Properties predicted by machine learning for known or invented materials

- ScCo3C (Pm-3m), pair of Sc_C and C_Sc antisite defects, charge: 0: ML-DFT (r2SCAN) total energy change on exchanging the positions of two nearby atoms 5.56 eV